Estimates, from a fitted model

Columns: ML-estimated band gap energy [eV]; ML-estimated bulk modulus K [GPa]; ML-estimated Young's modulus [GPa]; ML-estimated formation enthalpy [eV/atom]; ML-estimated Debye temperature [K]
Ag1.99Zn0.206Cd0.824Si0.99Se4, 2.0 53 42.6 -0.44 189
GeSb2, 0.44 40.2 58 -0.03 214
As4HgK2Mg4, 1.1 36.6 56 -0.69 261
Mg(LaO2)2, 5.1 128 186 -3.5 452
Rb3NaGaB15O26, 5.6 38.4 62 -2.6 428
CdOPbSe, 1.5 52 54 -0.9 173
Cd4Sn4Sb4Te11Se3, 0.70 30.7 40.0 -0.30 167
CdMnSe3, 1.2 57 55 -0.59 212
CuSbPbS1.59Te1.41, 0.70 35.3 40.9 -0.30 175
MnLa4S10As2, 1.9 58 67 -1.7 267
AgAl0.44Fe0.56O2, 2.2 157 132 -1.6 378
SiP1.98Al0.02, 1.7 78 125 -0.25 513
In4PbS7, 1.8 49.5 62 -0.69 237
K2O11P4, 7.5 29.6 47.4 -2.5 375
InN4NaO12, 4.3 20.4 25.5 -0.65 266
Li2Ga2GeSe6, 2.6 32.9 45.7 -0.8 238
KYHgSe2.85Te0.15, 2.2 32.3 42.8 -1.4 174
Mn0.9Pd0.1TiO3, 2.0 168 179 -2.8 542
Ta0.05Mo0.95Se2, 1.5 46.1 81 -0.79 251
Cs0.2K0.8HgSI, 2.7 16.6 20.3 -0.9 118
Y4AlSbTe9, 0.59 42.6 57 -1.2 205
EuTeV, 0.79 47.0 74 -1.1 214
Ca3Ti2O7, 3.4 155 211 -3.4 611
AsPAu, 0.8 87 95 -0.06 248
Cs0.95K0.05BaAsS4, 2.9 19.5 23.0 -1.2 169
CaHo0.04Ce1.96Se4, 1.8 59 76 -2.2 238
H4LuO6P (P21/c), 7.1 59 67 -2.2 388
Ag4Cl12CuSb2, 2.3 21.7 18.6 -0.79 147
AgIn2Cu0.3Na0.7Se4 (I-42d), 1.4 41.3 37.1 -0.62 180
In5RbSe12Zn4, 2.0 31.5 43.6 -0.78 195
InLiO6Te2, 4.1 49.3 66 -1.5 289
Rh1.95Mo0.05O3 (R-3c), 1.5 237 241 -0.9 481